Estimates from a network trained on simulations for known or invented materials:

[ML-r²SCAN+rVV10] BaLiAs (I41md): hole effective mass mp* = 0.6 m_0
[ML-r2SCAN] Sc2RuSn (F-43m): hole effective mass mp* = 0.5 m_0
[ML-r²SCAN+rVV10] K4HgI4 (I4/m): hole effective mass mp* = 4 m_0
[ML-r²SCAN+U] Gd2Mn2CdSb2O13 (P-3): hole effective mass mp* = 5 m_0
[ML-r²SCAN+rVV10] LiAlP2S6 (C2/c): hole effective mass mp* = 1.7 m_0
[ML-r2SCAN] CsLiHgS2 (P-1): hole effective mass mp* = 2.0 m_0
[ML-r²SCAN+rVV10] Rh2S2ICl (Cm): hole effective mass mp* = 1.4 m_0
[ML-r2SCAN] Mg2GaGe2P5 (C2221): hole effective mass mp* = 0.6 m_0